Surrogate-model predictions for possibly hypothetical materials.

We ran ML-r²SCAN+rVV10 on monoclinic BaO8Te2U in C2/m and found that its estimated minimum direct band gap with spin-orbit coupling is 2.2 eV. When monoclinic C7H3NO4Pb in P2_1/c is calculated with ML-HSE06 hybrid DFT, the estimated minimum direct band gap with spin-orbit coupling is 3.9 eV. We ran ML-r²SCAN+rVV10 on monoclinic AgInMgTe3 in Cm and found that its estimated minimum direct band gap with spin-orbit coupling is 0.7 eV. When monoclinic CoIrSb6 in C2/m is calculated with ML-r2SCAN meta-GGA, the estimated minimum direct band gap with spin-orbit coupling is 0.2 eV. We ran ML-HSE06 hybrid DFT on trigonal AsBaO6P in P312 and found that its estimated minimum direct band gap with spin-orbit coupling is 6.1 eV. When monoclinic Fr2Na2O13Sm4Ta2 in C2/c is calculated with ML-HSE06 hybrid DFT (remark: 4f levels left out), the estimated minimum direct band gap with spin-orbit coupling is 5.3 eV. We ran ML-HSE06 hybrid DFT on monoclinic NaO8P2Sb in C2/m and found that its estimated minimum direct band gap with spin-orbit coupling is 4.8 eV. We ran ML-r²SCAN+rVV10 on C6H4Br6O8Pb3 in C2/c and found that its estimated minimum direct band gap with spin-orbit coupling is 3.5 eV.